Surrogate-model predictions

Pa-3 PdAs2(110) on Fd-3m LaMg2(110)
functional: surrogate r²SCAN+rVV10
work of separation: 2.98 J/m²

Pm-3m ErMg(110) on R-3m KHoS2(10-14)
functional: surrogate r²SCAN+rVV10
remark: this method failed a lab check: work of separation
work of separation: 1.31 J/m²